According to ML-r2SCAN meta-GGA, V<sub>N</sub><sup>0</sup> in tetragonal Hf<sub>5</sub>Mo<sub>9</sub>N<sub>5</sub> in P4/mmm, tetragonal (N-rich) has a formation energy of 2.9 eV.